Estimates, from a fitted model

Columns: ML-estimated thermal conductivity [W/(m K)]; ML-estimated Debye characteristic temperature [kelvins]; ML-estimated volume per atom [Å^3]; ML-estimated volume modulus [gigapascals]
Al2AgI6Br | 0.402 100 39.0 10.3
tetragonal NdCuSeO (P4/nmm) | 2.21 270 17.50 88
TlAlO3 | 5.9 450 10.79 202
SbGeTe3 | 0.69 170 31.3 35.5
AsClO | 2.03 190 21.5 13.8
Lu3Fe5O12 | 5.8 490 11.62 163
Mn3Si2Be6 | 16.6 770 9.63 149
Rb0.9Ag0.1LuS2 | 1.56 240 26.0 49.0